The numbers that follow are not calculations or measurements: all are machine-learned estimates of what the specified method would give. Some random noise has been added.

The surrogate r2SCAN result for the interface segregation energy (referenced to the dopant inside the semiconductor, negative if the best interface site attracts it) of the Bi_Ge substitutional defect at the interface of Ge(001) with an overlayer of V (bcc) (remark: an idealized interface) is about -1.3 eV.
Within the surrogate r2SCAN approximation, the dopant segregation energy (positive if the dopant prefers the semiconductor interior to every interface site) for the Nb_i defect at the IrGa (relaxed from COD 1523837)/Si(111) interface (remark: an idealized interface) takes the value -2.3 eV.
In the surrogate r2SCAN description of Co at an interstitial site sitting between the In (body-centred tetragonal) film and the Ge(110) surface (remark: an idealized interface), the bulk-to-interface segregation energy is -2.5 eV.
Surrogate r2SCAN predicts the interfacial dopant segregation energy for the Te-on-Si substitution at the interface of Er5Si3 (Mn5Si3 type) on SiGe(001) (remark: an idealized interface) to be -2.2 eV.
For P at a site normally held by Si located at the Si(001)/Ta2Si (CuAl2 type) boundary (remark: an idealized interface), surrogate r2SCAN gives the minimum segregation energy (interface minus semiconductor interior, at the most favourable site) as -1.0 eV.
The short answer is that the surrogate r2SCAN interface segregation energy for a single Zn atom replacing Ge at the interface between ZrRu and Ge(111) (remark: an idealized interface) is -0.8 eV.
Next is P on a host lattice site at the Au2Ga/Si(001) interface (remark: an idealized interface), where surrogate r2SCAN puts the best-site segregation energy (interface minus semiconductor interior) at -0.9 eV.
